Task: estimate the ML-r²SCAN result for Cs2CaH4 in Pnma.
Answer: estimated band gap 3.95 eV

Task: estimate the ML-r2SCAN with HSE06 band edges result for Nb3Ga2 deposited on Si (110), with segregated Sc (remark: this method failed a lab check).
Answer: n-SBH 0.28 eV

Task: estimate the ML-r²SCAN result for CrFeNbB amorphous alloy (atomic ratio Cr:Fe:Nb:B = 41:31:13:15) (remark: a learned potential made the glass).
Answer: mass density 7.21 g cm⁻³

Task: estimate the ML model of a learned potential result for a-Si18.8La17.4O63.8.
Answer: mass density 4.46 g cm⁻³